Machine-learning estimates, not calculations

When the H_Si-Ru_C pair in 4H-SiC is calculated with surrogate HSE06, the binding energy in the neutral charge state is 6.99 eV.
When a V_Hf vacancy next to interstitial N in monoclinic HfO2 is calculated with ML-estimated HSE06 (remark: shallow levels aren't counted), the transition level above valence band (+3/+1) is 0.93 eV.
When the As_O-Sn_Al pair in α-Al2O3 [R-3c] is calculated with surrogate HSE06 (remark: shallow levels aren't counted), the transition level below conduction band (+5/+4) is 7.96 eV.